Estimated by a model fitted to DFT

{"compound": "Ni(110) deposited on Li(100)", "method": "ML-r2SCAN+rVV10", "work per unit area to separate the interface into two free surfaces [J/m^2]": 2.71}
{"compound": "Cr5B3(001) deposited on Sr2Sn(001)", "method": "ML-r2SCAN+rVV10", "remark": "this method failed a lab check: work of separation", "work per unit area to separate the interface into two free surfaces [J/m^2]": 2.11}
{"compound": "Pnma MoO3(100) on F-43m HfPdSn(110)", "method": "ML-r2SCAN+rVV10", "work per unit area to separate the interface into two free surfaces [J/m^2]": 2.1}
{"compound": "Fm-3m Au(110) on Pm-3m PrB6(111)", "method": "ML-r2SCAN+rVV10", "work per unit area to separate the interface into two free surfaces [J/m^2]": 1.78}